Machine-learning estimates, not calculations

ML-predicted HSE06 predicts that the Cl_i defect adjacent to an empty N lattice site in wurtzite GaN has a charge-neutral pair binding energy of 2.76 eV.

ML-predicted HSE06 predicts that the 1NN complex of the Fe_i defect with an empty Si lattice site in silicon has a binding energy for v_Si(0) + Fe_i(+1) → v_Si–Fe_i(+1) of 1.51 eV.

surrogate HSE06 predicts that an iron atom occupying a hafnium site next to oxygen in place of one hafnium atom in Hf0.5Zr0.5O2 in hafnia's polar orthorhombic form, with Hf and Zr in alternate (001) planes has a fixed-charge binding energy for Fe_Hf(-1) + O_Hf(+1) → Fe_Hf–O_Hf(0) of 0.52 eV.

ML-estimated HSE06 gives the C interstitial next to a single S atom replacing Ge in Ge-I a pair binding energy (S_Ge(+1) + C_i(0) → S_Ge–C_i(+1)) of 1.7 eV.

surrogate HSE06 gives Be substituting for Al in the first coordination shell of Be occupying one Al site in α-Al2O3 a defect-pair binding energy for Be_Al(-1) + Be_Al(0) → Be_Al–Be_Al(-1) of 0.37 eV.

ML-HSE06 predicts that Al on Zr's site next to Sc on Si's site in ZrSiO4 (I41/amd) has a binding energy (attraction positive) for Al_Zr(+1) + Sc_Si(0) → Al_Zr–Sc_Si(+1) of 1.32 eV.

estimated HSE06 gives Ti substituting for Ca next to a Co interstitial in fluorite CaF2 a fixed-charge binding energy for Ti_Ca(0) + Co_i(+1) → Ti_Ca–Co_i(+1) of 0.86 eV.

estimated HSE06 predicts that one N atom in an interstitial position in the first coordination shell of La substituting for Al in wurtzite AlN has a binding energy (positive if they attract) (La_Al(0) + N_i(0) → La_Al–N_i(0)) of 0.46 eV.